{"formula": "ordered Zn0.25Cd0.75S", "sg": "P-4m2", "case": "neutral S vacancy defect, under sulfur-rich conditions", "xc": "ML-r2SCAN+rVV10", "formation energy [eV]": 2.89}
{"formula": "P4/nmm BiOI(001) on I41/a BaMoO4(001)", "xc": "ML-r2SCAN+rVV10 with HSE06 band edges", "valence band offset of BiOI with respect to BaMoO4 [eV]": 0.94}